compound & symmetry & method & heat of formation [eV atom⁻¹] \\
\hline
SrMg$_{3}$ZnTe$_{5}$ & P2$_{1}$3 & ML-r2SCAN+rVV10 & -1.06 \\
La10Al2N5 & P4/mmm & ML-r2SCAN meta-GGA & -1.02 \\
La$_{2}$Ni$_{4}$In$_{5}$ & Fmmm & ML-r2SCAN meta-GGA & -0.39 \\
DyNi5P2 & P21/c & ML-r2SCAN meta-GGA & -0.78 \\